A fitted model's guesses for known or invented materials (not first-principles results)

| Crystal | Space group | System | Functional | Remark | Transition level above valence band (0/-1) [eV] |
|---|---|---|---|---|---|
| Cs-In-Ga compound Cs3In5Ga4 | I-4m2 | Ga vacancy | ML-r2SCAN+rVV10 with HSE06 band edges | further charges may be stable | 0.12 |